Estimates for ideal, clean interfaces

crystal	functional	remark	interfacial work of separation [J m-2]
KTaO3(110) [Pm-3m] grown on SrCN2(11-20) [R-3m]	ML-predicted r2SCAN+rVV10	-	0.77
Ni2In3(0001) [P-3m1] grown on YB6(111) [Pm-3m]	ML-predicted r2SCAN+rVV10	-	1.32
LaMg2(111) [Fd-3m] grown on Ag(100) [Fm-3m]	ML-predicted r2SCAN+rVV10	-	2.15
PtTe2(0001) [P-3m1] grown on ScAl3(111) [Pm-3m]	ML-predicted r2SCAN+rVV10	-	1.03
WN(0001) [P-6m2] grown on Cs2TeBr6(111) [Fm-3m]	ML-predicted r2SCAN+rVV10	this method failed a lab check: work of separation	0.97
La(001) deposited on Sc-terminated ScB2(0001) (aluminium diboride structure)	ML-predicted r2SCAN+rVV10	this method has passed no lab check, and failed one on pairs that react	1.9
Mg(0001) [P63/mmc] grown on GeO2(10-10) [P3121]	ML-predicted r2SCAN+rVV10	this method failed a lab check: work of separation	2.8
SrRuO3(010) [Pnma] grown on HfMo2(110) [Fd-3m]	ML-predicted r2SCAN+rVV10	-	4.66
K(110) deposited on NiSi(210) (MnP structure)	ML-predicted r2SCAN+rVV10	this method has passed no lab check, and failed one on pairs that react	1.45
NiMnSb(110) [F-43m] grown on Sr3SiO(100) [Pnma]	ML-predicted r2SCAN+rVV10	this method failed a lab check: work of separation	1.2
GeSb2Te4(0001) [R-3m] grown on Bi2O2S(110) [Pnnm]	ML-predicted r2SCAN+rVV10	-	0.29
LaCuO3(01-12) [R-3c] grown on WP2(021) [Cmc21]	ML-predicted r2SCAN+rVV10	-	3.01